Neural-network predictions for real and hypothetical materials:

[ML-r2SCAN+rVV10 with HSE06 band edges] P4/nmm CuMnAs(110) on I41/amd TiO2(101) (remark: this method failed a lab check): electron injection barrier = 0.13 eV
[ML-r2SCAN+rVV10 with HSE06 band edges] BaZnO2(0001) (P3121) contacted by Pd2Si(0001) (P-62m) (remark: this method failed a lab check): electron injection barrier = 1.53 eV